Surrogate-model predictions

3C-silicon carbide (space group F-43m, no. 216), defect pair of a cadmium dopant on a carbon site and a zinc dopant on a silicon site (Cd_C–Zn_Si)
functional: ML-estimated hybrid DFT (HSE06)
binding energy for Cd_C^{•} + Zn_Si′ ⇌ (Cd_C–Zn_Si)^{×} (positive means attraction): 2.67 eV